Surrogate-model predictions for real and hypothetical materials (not calculations):

Crystal & Symmetry & Functional & n-type DOS effective mass [mₑ] \\
\hline
Y$_2$PtGe$_4$O$_{12}$ & No. 67 & ML-r2SCAN+U & 0.61 \\